Machine-learning estimates for real and hypothetical materials.

crystal, symmetry, method, plasma frequency ωp [eV]
YPt7Sn2, I4/mmm, ML-r2SCAN meta-GGA, 4.09
Mg2Pd5Si3, "Cmc21, no. 36", ML-r2SCAN meta-GGA, 3.47
AlPt15Sn4, "P4/mmm, no. 123", ML-r2SCAN meta-GGA, 1.98
AuSb2Sc5, "Cmce, no. 64", ML-r2SCAN meta-GGA, 1.96
Bi2PdRh2Ta18Te, "P4/mmm, no. 123", ML-r2SCAN meta-GGA, 3.08
PdPt2Ti, "Fm-3m, no. 225", ML-r2SCAN meta-GGA, 3.21
MoMnPd4, P2/m, ML-r2SCAN meta-GGA, 3.91
LaMg4Zn2, P42/mnm, ML-r2SCAN meta-GGA, 3.65
YTiCSe, P-6m2, ML-r2SCAN meta-GGA, 2.93
In2Ni9Zr, "R-3m, no. 166", ML-r2SCAN meta-GGA, 2.96
Mg8PdAu2, Immm, ML-r2SCAN meta-GGA, 5.97
S2Zn9Zr3, "Immm, no. 71", ML-r2SCAN meta-GGA, 3.24
Au6Cs5, "Cmmm, no. 65", ML-r2SCAN meta-GGA, 2.16
InLiMnPt, "I-4m2, no. 119", ML-r2SCAN meta-GGA, 4.30
BaSrMg, Pnma, ML-r2SCAN meta-GGA, 1.95
AsLaNRu2, "Cmcm, no. 63", ML-r2SCAN meta-GGA, 3.26
InScSnY, "P4mm, no. 99", ML-r2SCAN meta-GGA, 4.00
Li2PrPt2TiZn25, "I-4, no. 82", ML-r2SCAN meta-GGA, 3.07
Mg4Ni28P14Se3Sn, "Imm2, no. 44", ML-r2SCAN meta-GGA, 2.26
InPdSr3, "C2/m, no. 12", ML-r2SCAN meta-GGA, 2.38
Ba2RhPtGa, R3m, ML-r2SCAN meta-GGA, 3.28
Au6InMn2, "C2/m, no. 12", ML-r2SCAN meta-GGA, 5.24
CeNi4Zn, "P-6m2, no. 187", ML-r2SCAN+rVV10, 2.80
Ba8Be3Pt2, "C2/m, no. 12", ML-r2SCAN meta-GGA, 1.58